1. Zr5Ga2Ge (I4/mcm): ML-r²SCAN formation energy -0.64 eV per atom
2. tetragonal RbLaTiO<sub>4</sub> (P4/nmm), (001) facet: ML-r²SCAN VBM depth below vacuum 3.66 eV